* O6 Sb1 Y1 Zr1 (P-31c): ML-r2SCAN shifted to the HSE06 gap direct absorption edge (α = 1 μm⁻¹) 5.61 eV
* O4 P1 Sc1 (I41/amd), interstitial C (C_i): ML-r2SCAN, against HSE06's band edges depth ΔE of the deepest defect level from the closer of Ec and Ev 3.05 eV